According to ML-r2SCAN meta-GGA, NaCdAs in F-43m, No. 216 has a static dielectric constant κ of 19.